Surrogate-model predictions for real and hypothetical materials (not calculations)

We ran ML-r2SCAN+rVV10 on TiCu6Zn (C2/m) and found that its bulk modulus is 161 GPa.

When rhombohedral Cu$_4$P$_2$Rb (R$\bar{3}$m) is calculated with ML-r2SCAN, the shear modulus is 28.4 GPa.